{"compound": "orthorhombic CH₃Cl₃Pb", "space_group": "Pnma, #62", "method": "ML-r2SCAN+rVV10", "c-axis electron effective mass [m_0]": 0.73}